At the ML-r²SCAN+rVV10 level, Ta2V2TcPdO15 [P21/c, monoclinic] shows a valence-band hole effective mass of 7.8 m0.